Properties predicted by machine learning for real and hypothetical materials (not first-principles results).

formula & space group & system & theory & remark & result \\
\hline
Hf(101̄0) contact to h-BN monolayer & - & - & ML-r2SCAN+rVV10 with HSE06 band edges & this method failed a lab check & n-type barrier height 1.85 eV \\
Al2 Mg1 S4 & R3̄m, #166 & substitutional P impurity at the S site & ML-DD-RSH-CAM & further charges may be stable & (0/1-) level relative to the valence band maximum 1.50 eV \\
O5 P1 V1 Zn1 & C2/c, #15 & - & ML-hybrid DFT (HSE06) & - & predicted band gap 2.70 eV \\
Cd3 Hg1 Te4 & I4̄2m, #121 & substitutional Li impurity at the Hg site & ML-r2SCAN+rVV10 with HSE06 band edges & further charges may be stable & (0/1-) level relative to the valence band maximum 0.02 eV \\
Al2 O7 S7 Sc2 Ti4 & Fd3̄m, #227 & - & ML-DD-RSH-CAM with spin-orbit coupling & - & predicted band gap 1.45 eV \\
Ba1 Sn2 Te3 & Pnma, #62 & - & ML-r2SCAN+rVV10 & - & κL (avg., isotopically pure, 300 K, r2SCAN-BTE) 0.59 W/(m K) \\
Ba4CaCdGe8B4O28 & Cm & (001) surface & ML-DFT (r2SCAN) & - & specific surface energy 0.94 J/m² \\
Li10TaNbO8 & P21/m & - & ML-DFT (r2SCAN) & - & formation energy -2.20 eV per atom \\
Co1 Cr1 Pt1 Ru1 & P4mm, #99 & - & ML-DFT (r2SCAN) & - & modulus of rigidity 117 GPa \\
Cl8 Mg3 Tl2 & C2/m, #12 & - & ML-r2SCAN+rVV10 & - & electron band mass 1.02 m_e \\
Sc3Fe2Au & Fmm2 & - & ML-DFT (r2SCAN) & - & Drude plasma energy ħΩ_p 2.79 eV \\
(111) Ca1 Cd3 O12 Sn2 Ti2 surface & P1, #1 & - & ML-DFT (r2SCAN) & - & specific surface energy 1.28 J/m² \\